According to ML-r2SCAN, Pt3Au on amorphous HfO2 with 4.5 O/nm² between them (remark: a learned potential made the glass; this method failed a lab check) has an effective metal work function of 6.10 eV.

At the ML-r2SCAN level, a-SiO₂/a-HfO₂ (oxide layer: 75% Lu + 25% U) (remark: a learned potential made the glass; this method failed a lab check; the HfO2 is largely crystalline) shows a Vth change of -0.138 V.

According to ML-r2SCAN+rVV10, Te₈H₁₀BrN₃O₂ in Cc has a hole effective mass mh* of 1.03 m_e.

According to ML-r2SCAN with HSE06's shift, melt-quenched amorphous 93TiO₂-5.3Al₂O₃-1.6Y₂O₃ (mol%) (remark: a learned potential made the glass; this method failed a lab check) has an estimated optical gap E_opt from Tauc extrapolation of 4.04 eV.

According to ML-r2SCAN+rVV10, Al₃Sc(111) bonded to quartz-type GeO₂(0001) (remark: this method failed a lab check) has a work of separation W_sep of 0.81 J/m².

At the ML-r2SCAN level, crystalline ReRu on top of a-HfO₂, interfacial oxygen 7 nm⁻² (remark: a learned potential made the glass) shows an ideal work of separation with unrelaxed surfaces of 1.81 J/m².

At the ML-r2SCAN level, Zr₁₂Mn₃Al₂Pd in I422 shows a modulus of rigidity of 37.4 GPa.

At the ML-HSE06 level, CaV3O5 in Cmcm shows an estimated energy band gap of 0.98 eV.

At the ML-r2SCAN+rVV10 level, a Pm3̄m FeCo(110)/Pnnm CrB₄(100) junction (remark: this method failed a lab check) shows a work of separation W_sep of 4.54 J/m².

According to ML-r2SCAN+rVV10, Ba6Bi2PS in P21/c has an intraband plasma frequency of 0.97 eV.

According to ML-r2SCAN, Nb₂IrB₂ in P2₁/m has an intraband plasma frequency of 3.48 eV.

According to ML-r2SCAN, quasi-harmonic to first order, MgMn₄Se₅ in I4/mmm has an average linear CTE at 300 K (r2SCAN) of 16.5 ppm/°C.

At the ML-HSE06 + SOC level, Al0.0625Ga0.9375Sb/GaAs0.6875Sb0.3125 on GaP(110) (remark: this method failed a lab check) shows a conduction-band offset (GaAs₀.₆₈₇₅Sb₀.₃₁₂₅ minus Al₀.₀₆₂₅Ga₀.₉₃₇₅Sb) of 0.27 eV.

According to ML-r2SCAN+U, FePtO2 in R-3m has an intraband plasma frequency of 4.52 eV.

According to ML-r2SCAN, Li₅In₂Ni₃O₁₀ in P1̄ has an E_f of -1.69 eV atom⁻¹.

According to ML-r2SCAN+rVV10 with HSE06 band edges, a Fm3̄m Co₂FeAl(100)/I4/mmm Sr₃Ti₂O₇(001) stack (remark: this method failed a lab check) has a Schottky barrier Φn of 0.23 eV.

At the ML model of the study of a defect (r2SCAN, against HSE06's band edges) level, chlorine on the oxygen site in MgCd₂ZnO₄ in Imma (remark: further charges may be stable) shows a ΔHf of the defect at EF = E_VBM + Eg/2 in its most favorable growth limit of 0.52 eV.

At the ML-HSE06 level, a (110) slab of Bi₃YO₆ in Cmc2₁ (from the bulk band edges) shows an ionization potential of 5.76 eV.

According to ML-r2SCAN+rVV10, Sc₁₂Ir₃Br₁₆ in P1̄ has an intraband plasma frequency of 0.75 eV.

According to ML-r2SCAN+rVV10, Rb₃In₂Sb₃ in Cmcm (remark: without LO-TO splitting) has a maximum zone-center phonon frequency (no LO-TO splitting) of 177 cm⁻¹.

At the ML-HSE06 + SOC level, the CdTe–InAlSb (In content 87.5%) heterointerface, (110) orientation, at the in-plane lattice constant of InSb (remark: this method failed a lab check) shows a conduction-band offset (In₀.₈₇₅Al₀.₁₂₅Sb minus CdTe) of -0.38 eV.

At the ML-r2SCAN level, the (100) surface of Zr8C2S in C2/m shows a surface energy σ of 1.61 J/m².

At the ML-r2SCAN+rVV10 level, Pd(001) bonded to zinc blende-type SiC(110) (remark: this method failed a lab check) shows a work of separation W_sep of 3.78 J/m².

At the ML-r2SCAN level, Gd₃PdO in Cmcm shows a B0 of 83 GPa.